InGaAs (In fraction 0.5625)/In0.1875Al0.75Ga0.0625As0.8125Sb0.1875 (substrate: GaAs0.375Sb0.625(001)) by ML-HSE06 + SOC (remark: this method failed a lab check) -> ΔE_v (first layer relative to the second layer) 0.13 eV
Mg3Si7 glass by ML-r2SCAN with HSE06's shift (remark: a learned potential made the glass; this method failed a lab check) -> predicted band gap energy by the Tauc method 1.72 eV
U5Mo2Cl6O42 (space group P-1) by ML-r2SCAN (remark: without LO-TO splitting) -> ω_max(Γ) 1272 cm⁻¹
NbH2/Ga2AsSb(110) Schottky contact by ML-r2SCAN with HSE06 band edges (remark: this method failed a lab check) -> Φ_Bn 0.02 eV
crystalline W3MoN4 on amorphous Al2O3 with 2 O/nm² between them by ML-r2SCAN (remark: a learned potential made the glass; this method failed a lab check) -> gate electrode EWF 4.91 eV
Zn26GeS27 (space group F-43m) by ML-r2SCAN+rVV10 (remark: without LO-TO splitting) -> ω_max(Γ) 342 cm⁻¹
BiWO3 (space group P21/c) by ML-r2SCAN+U (remark: without LO-TO splitting) -> ω_max(Γ) 688 cm⁻¹
Mg3Cr2WO9 (space group P6_3/mmc), (10-10) facet, from the bulk band edges by ML-HSE06 -> E_vac − E_VBM 6.33 eV
Cd2WCu2 (space group P4/mbm), (301) facet by ML-r2SCAN -> surface formation energy 1.24 J/m²
RhRu2O6 (space group Pbcn) by ML-r2SCAN -> modulus of rigidity 107 GPa
Ti3N4 (space group Pnma), interstitial Sr by an ML model of the study of a defect (r2SCAN, against HSE06's band edges) (remark: further charges may be stable) -> defect formation energy E_f (E_F at midgap, most favorable chemical potentials) 6.36 eV
hcp Lu(10-11) deposited on orthorhombic SrH2(100) by ML-r2SCAN+rVV10 with HSE06 band edges (remark: this method failed a lab check) -> Φ_Bn 1.01 eV
Cu11S9 (space group R3m) by ML-HSE06 -> predicted band gap E_g 0.00 eV
Y2IrGa7 (space group P-4m2), (111) facet by ML-r2SCAN -> work function 4.13 eV
Cu2ScCrAsO3 (space group P4/nmm), (100) facet by ML-r2SCAN -> work function 4.06 eV
amorphous Al81Mg19 oxynitride with 13% N by ML-r2SCAN with HSE06's shift (remark: a learned potential made the glass; this method failed a lab check) -> predicted band gap energy by the Tauc method 4.70 eV